Surrogate-model predictions

Compound	Symmetry	Case	Theory	Remark	Result
monoclinic HfO2	No. 14	Y–Na complex (Y_Hf–Na_Hf)	ML-HSE06	shallow levels aren't counted	trap level Et − Ev (0/1−) 0.89 eV
4H-SiC	-	Li–Ga complex (Li_Si–Ga_Si)	surrogate HSE06	shallow levels aren't counted	trap level Et − Ev (1−/2−) 1.14 eV
hexagonal La2O3	No. 164	Cl–vacancy complex (Cl_i–V_O)	surrogate HSE06	shallow levels aren't counted	trap level Et − Ev (1−/3−) 5.06 eV
monoclinic ZrO2	No. 14	S–In complex (S_O–In_Zr)	ML-predicted HSE06	shallow levels aren't counted	trap level Et − Ev (1+/1−) 2.13 eV
β-Si3N4	-	vacancy–B complex (V_Si–B_Si)	ML-HSE06	shallow levels aren't counted	trap level Et − Ev (2−/3−) 2.41 eV
alpha-Al2O3	-	Zn–Be complex (Zn_Al–Be_Al)	ML-predicted HSE06	shallow levels aren't counted	trap level Et − Ev (1−/2−) 1.85 eV
rutile (TiO2)	-	Ni–C complex (Ni_i–C_O)	estimated HSE06	shallow levels aren't counted	trap level Et − Ev (1+/0) 2.58 eV
ordered Hf0.5Zr0.5O2	No. 7	F–vacancy complex (F_i–V_Hf), an ordered alloy	ML-predicted HSE06	shallow levels aren't counted	trap level Et − Ev (0/1−) 1.07 eV
2H-MoS2	P63/mmc	Ba on Mo's site next to Na on Mo's site	ML-estimated HSE06	shallow levels aren't counted	trap level Et − Ev (1−/2−) 1.05 eV
wurtzite AlN	-	Ni–S complex (Ni_i–S_N)	estimated HSE06	shallow levels aren't counted	trap level Et − Ev (1+/0) 4.86 eV
h-BN	-	Li–Hf complex (Li_i–Hf_B)	ML-HSE06	shallow levels aren't counted	trap level Et − Ev (0/1−) 5.49 eV
diamond cubic Si	No. 227	Si–Sc complex (Si_i–Sc_Si)	ML-estimated HSE06	shallow levels aren't counted	trap level Et − Ev (1+/1−) 1.12 eV
wurtzite GaN	No. 186	Sr–As complex (Sr_Ga–As_N)	surrogate HSE06	shallow levels aren't counted	trap level Et − Ev (1+/0) 0.8 eV
antiferrodistortive TiSrO3	-	Na–N complex (Na_Ti–N_O)	estimated HSE06	shallow levels aren't counted	trap level Et − Ev (1+/0) 1.7 eV
alpha-quartz SiO2	No. 154	Fe–Cu complex (Fe_i–Cu_i)	ML-estimated HSE06	shallow levels aren't counted	trap level Et − Ev (3+/2+) 0.79 eV
zircon-type ZrSiO4	-	vanadium interstitial defect paired with Ge substituting for Si	ML-predicted HSE06	shallow levels aren't counted	trap level Et − Ev (3+/2+) 2.33 eV
rutile SnO2	No. 136	W–Ca complex (W_Sn–Ca_Sn)	surrogate HSE06	shallow levels aren't counted	trap level Et − Ev (2+/1+) 0.07 eV
Cu2O	Pn-3m	Na on Cu's site next to interstitial Li	ML-HSE06	shallow levels aren't counted	trap level Et − Ev (1+/0) 1.94 eV
zinc-blende Si0.5Ge0.5	-	Lu–C complex (Lu_Ge–C_Si), an ordered alloy	ML-estimated HSE06	shallow levels aren't counted	trap level Et − Ev (1+/0) 0.12 eV
beta-Ga2O3	No. 12	Ti–Fe complex (Ti_Ga–Fe_Ga)	estimated HSE06	shallow levels aren't counted	trap level Et − Ev (2+/1+) 0.35 eV
bixbyite In2O3	-	O–Cl complex (O_In–Cl_O)	surrogate HSE06	shallow levels aren't counted	trap level Et − Ev (2+/1+) 1.55 eV
zinc-blende CdTe	-	O–Sn complex (O_i–Sn_Cd)	estimated HSE06	shallow levels aren't counted	trap level Et − Ev (2+/0) 0.89 eV
zinc-blende GaAs	No. 216	Cu–Ca complex (Cu_Ga–Ca_Ga)	surrogate HSE06	shallow levels aren't counted	trap level Et − Ev (0/1−) 0.1 eV
cubic Y2O3	-	Ni–Al complex (Ni_i–Al_Y)	ML-estimated HSE06	shallow levels aren't counted	trap level Et − Ev (0/1−) 5.24 eV